Machine-learned estimates follow: all values approximate what the named method would give, and none is a calculation or measurement. Some random noise has been added.

Question: For the B_Si substitutional defect directly beside a single Bi atom replacing Si in SiGe, what is the pair stabilization energy (energy saved by combining two neutral defects into a neutral complex) in ML-HSE06? Answer: about 1.1 eV.
If you need the binding energy (separated minus paired, all defects neutral) for O occupying one Ge site in the first coordination shell of a single Ga atom replacing Ge in germanium, ML-HSE06 gives 0.8 eV.
The ML-HSE06 result for the neutral-pair binding energy of a defect pair in SiGe, ordered as zinc blende (the real alloy is random) with Ru at a site normally held by Ge next to In occupying one Ge site is 0.06 eV.
Result for the vacancy-dopant cluster Bi2B2V in Si (Fd-3m) (remark: all defects neutral), ML-HSE06 level, total vacancy-dopant binding energy: about 5.51 eV.
With the ML-HSE06 functional, the interstitial trapping energy (energy before capture minus energy after, neutral charge states throughout) for the Ni_i defect added to a vacancy whose nearest neighbours include two Mg in Ge (Fd-3m) works out to 1.5 eV.
Going by ML-HSE06, the pairing energy (isolated neutral defects minus neutral pair, positive if bound) for a pair of adjacent defects in SiGe comprising substitutional Zr on the Si site and Zr occupying one Si site should be 0.3 eV.
The short answer is that the ML-HSE06 total binding energy for a monovacancy with three N and one P substituted in its first shell in Ge (remark: all defects neutral) is about 7.1 eV.
ML-HSE06 predicts the complex binding energy (sum of the two neutral formation energies minus that of the neutral pair) for a defect pair in SiGe, ordered as zinc blende (the real alloy is random) with interstitial Na next to As on the Ge sublattice to be 0.1 eV.
In the ML-HSE06 description of the nearest-neighbour pair of a vacancy and a substitutional Sr atom in silicon, the pair dissociation energy (energy needed to split the neutral pair into isolated neutral defects) is about 3.4 eV.
The entry for Ge (Fd-3m) with Mg substituting for Ge sitting right next to substitutional Te records the ML-HSE06 binding energy (drop in energy from two distant neutral defects to one neutral pair) as about 2.5 eV.
We report the ML-HSE06 trapping energy (energy released when the neutral cluster binds one more neutral interstitial) for a complex of one vacancy and three Sb on adjoining lattice sites in Si with an interstitial Pt atom attached as 2.5 eV.
ML-HSE06 puts the interstitial-to-cluster binding energy for one Ag atom in an interstitial position trapped by a vacancy whose nearest neighbours include four Sb in silicon (remark: all defects neutral) at 2.1 eV.
The interstitial trapping energy that ML-HSE06 assigns to a cluster of four P substituted next to a vacancy in Ge with a single F interstitial attached (remark: all defects neutral) is 1.4 eV.
The pair binding energy (energy of the isolated neutral defects minus that of the neutral pair) obtained with ML-HSE06 for the Ru interstitial directly beside a single Cu interstitial in silicon is 0.49 eV.
